Values estimated by a neural network (not first-principles results):

At the ML-r²SCAN level, an AlW/ZrO$_{2}$ gate stack (remark: a learned potential made the glass; this method failed a lab check) shows an effective work function (EWF) of 3.7 eV.
At the ML-r²SCAN level, Ni3Mo on amorphous HfO2 (remark: a learned potential made the glass; this method failed a lab check) shows an effective work function (EWF) of 4.3 eV.
According to ML-r²SCAN, NbPt on amorphous HfSiO4 with 2 O/nm² between them (remark: a learned potential made the glass; this method failed a lab check) has an effective work function (EWF) of 4.6 eV.
According to ML-r²SCAN, a WSi$_{3}$/Al$_{2}$O$_{3}$ gate stack (remark: a learned potential made the glass; this method failed a lab check) has an effective work function (EWF) of 4.2 eV.
According to ML-r²SCAN, SnTi on amorphous Al2O3 (remark: a learned potential made the glass; this method failed a lab check) has an effective work function (EWF) of 4.1 eV.
At the ML-r²SCAN level, a largely disordered RuTl/ZrO$_{2}$ gate stack (remark: a learned potential made the glass; this method failed a lab check) shows an effective work function (EWF) of 4.1 eV.
At the ML-r²SCAN level, a Hf$_{3}$Pt/ZrO$_{2}$ gate stack (remark: a learned potential made the glass; this method failed a lab check) shows an effective work function (EWF) of 3.7 eV.
At the ML-r²SCAN level, crystalline TaWN2 on amorphous HfO2 with 7 O/nm² between them (remark: a learned potential made the glass; this method failed a lab check) shows an effective work function (EWF) of 5.1 eV.